HgAs in P3₂21, #154, v_As defect, optimal growth conditions for forming the defect
functional: ML-r²SCAN+rVV10 with HSE06 band edges
remark: further charges may be stable
defect formation energy E^f for a mid-gap Fermi level: 1.16 eV

HfB₂/CdS (101̄0) Schottky contact
functional: ML-r²SCAN with HSE06 band edges
remark: this method failed a lab check
n-type Schottky barrier height: 0.13 eV

C₂₆H₃₄O₈ in P1, #1, O_C defect
functional: ML-r²SCAN with HSE06 band edges
remark: further charges may be stable
transition level ε(0/+) measured from the VBM: 0.49 eV

NeK₈TiAs₄P₂ in Cmmm, #65, evaluated at temperature T = 300 K
functional: ML-DFT (r2SCAN)
isotopically pure lattice thermal conductivity: 0.75 W m-1 K-1

Mg₄TeSe₂S in P4̄m2, #115, (0 0 1) surface plane, from the bulk band edges
functional: ML-hybrid DFT (HSE06)
ionisation energy: 7.35 eV

Au₂Mg₂₈GaAlO₃₂ in Cmmm, #65
functional: ML-DFT (r2SCAN)
r2SCAN electronic dielectric constant: 3.53

P-421c Pd4S(001) on I4/mmm BaO2(001), fit 2
functional: ML-r²SCAN+rVV10
remark: this method failed a lab check
work of interfacial separation: 1.21 J/m2

amorphous HfO₂ covered by TiPb, with 7 O/nm² at the interface
functional: ML-DFT (r2SCAN)
remark: a learned potential made the glass
unrelaxed interfacial separation energy per unit area: 3.36 J/m2

fcc In, In hopping between interstitial positions, path: the easiest
functional: ML-r²SCAN on a learned potential's paths
activation barrier for hopping: 0.01 eV

a-Ge₃₅Si₉Te₅₆
functional: an ML model of a learned potential
mass density: 5.08 g cm⁻³

In₃Te₆As₃P in P6₃/m, #176, (112̄0) surface plane, from the bulk band edges
functional: ML-hybrid DFT (HSE06)
ionisation energy: 5.05 eV

Ti₃Ru₄Si₄ in Immm, #71
functional: ML-DFT (r2SCAN)
plasma energy ħω_p: 2.66 eV

Ba₉Nb₂(N₃)N₉ in P1̄, #2, Tl_Ba defect
functional: ML-r²SCAN with HSE06 band edges
remark: further charges may be stable
transition level ε(-/0) measured from the VBM: 0.73 eV

a-Ta₀.₉₃Bi₀.₀₇O₂.₄₃
functional: ML-r²SCAN+rVV10
remark: a learned potential made the glass
formation energy relative to the pure elements: -2.95 eV/atom

MnZr₂Ge₂ in P4/mbm, #127, (2 1 1) surface plane
functional: ML-RPBE
E_ads of OH (RPBE): -1.84 eV

Ca2Pb in Fm-3m, (111) surface
functional: ML-DFT (r2SCAN)
specific surface energy: 0.47 J/m2

amorphous Sn27Ag9Te64
functional: ML-DFT (r2SCAN)
remark: a learned potential made the glass
static dielectric constant ε_0: 38.3

La₄Al₆O₁₅ in Ima2, #46
functional: ML-DFT (r2SCAN)
electronic dielectric constant: 3.62

Ra2NaLiAsPO8 in P2/m
functional: ML-DFT (r2SCAN)
shear modulus G: 27.1 GPa

GeOs2Se6 in P21/c
functional: ML-DFT (r2SCAN)
formation energy from the elements: -0.26 eV/atom

SrLaPd₂As₂ in P3̄m1, #164
functional: ML-DFT (r2SCAN)
shear modulus G: 36.8 GPa

a-Sn₀.₄₄Y₀.₂₃In₀.₂Si₀.₁₃O₁.₇₈₅
functional: ML-r²SCAN+rVV10
remark: a learned potential made the glass
Young's modulus E: 112 GPa

MgTi₃V₂Si₂O₁₆ in P2₁/c, #14
functional: ML-DFT (r2SCAN)
remark: without LO-TO splitting
maximum zone-center phonon frequency (no LO-TO splitting): 1096 cm^-1

a-Ta₀.₇₄La₀.₂₆O₂.₂₄
functional: ML-r²SCAN with HSE06's shift
remark: a learned potential made the glass; this method failed a lab check
predicted Tauc bandgap E_g: 4.84 eV

BaNdAl₃O₇ in Cmm2, #35, (2 0 1) surface plane, from the bulk band edges
functional: ML-hybrid DFT (HSE06)
remark: 4f levels left out
ionisation energy: 7.35 eV

InAs/ZnS0.1875Te0.8125 on GaSb(110)
functional: ML-HSE06 + spin-orbit coupling
remark: this method failed a lab check
CBO (ZnS₀.₁₈₇₅Te₀.₈₁₂₅ relative to InAs): 1.13 eV

MgAuScO₃ in R3̄m, #166
functional: ML-DFT (r2SCAN)
bulk elastic modulus: 145 GPa

LaCuO2 in Pnma, C on O's site
functional: ML-hybrid DFT (HSE06)
remark: further charges may be stable
transition level ε(-/0) measured from the VBM: 1.98 eV

Ca5La2B4Ir5N4 in Cmc21
functional: ML-DFT (r2SCAN)
formation energy from the elements: -1.02 eV/atom

Er₂SiS in P4̄m2, #115, v_S (q = 0) defect, S-rich conditions
functional: ML-DFT (r2SCAN)
energy of formation: 5.08 eV

Mn in P6₃/mmc, #194, single zinc impurity atom
functional: ML-DFT (r2SCAN)
E_sol relative to the pure solute element: -0.19 eV

Ga2MgPdO6 in P21/c
functional: ML-DFT (r2SCAN)
average electron effective mass: 2.57 m_e